Machine-learning estimates, not calculations

{"formula": "hafnia", "sg": "Pca21", "case": "As(O)–F(O) pair", "xc": "ML-HSE06", "remark": "shallow levels aren't counted", "(2+/0) thermodynamic transition level below the conduction band edge [eV]": 3.73}